cubic intermetallic Al2HfPt in Fm-3m was studied in ML-r2SCAN meta-GGA, where its predicted band gap equals 0.0 eV.

Within ML-r2SCAN+rVV10, orthorhombic C10H12N8S2Zn in P212121 is found to have a predicted band gap of 3.9 eV.

MgCdHfTe4 in I-4 was studied in ML-r2SCAN and r2SCAN+rVV10, where its static εr equals 9.

Within ML-r2SCAN and r2SCAN+rVV10, tetragonal silver magnesium tin selenide (Ag2MgSnSe4) in I-4 is found to have a static εr of 10.

MgWO4 (010) on top of InN (10-10) was studied in ML-r2SCAN+rVV10 (remark: this method failed a lab check), where its ideal work of separation (W_sep) equals 0.9 J m-2.

Within ML-r2SCAN+rVV10 with HSE06 band edges, NbTe2 (20-1) on a Sr2ZnN2 (110) substrate (remark: this method failed a lab check) is found to have an n-type barrier height of 0.9 eV.

Within ML-r2SCAN+rVV10 with HSE06 band edges, the CaSe (100)/Er2O2Se (0001) heterojunction (remark: 4f levels left out) is found to have a VBO (film relative to the substrate) of -0.1 eV.

Within ML-r2SCAN meta-GGA, Zr3Mn2Pd in P4/mmm is found to have an E_form of -0.2 eV atom⁻¹.